Surrogate-model predictions

With surrogate HSE06, we obtain for the Ta_Hf-K_i pair in baddeleyite-type HfO2 a binding energy with the Fermi level at the conduction band's bottom of 0.28 eV.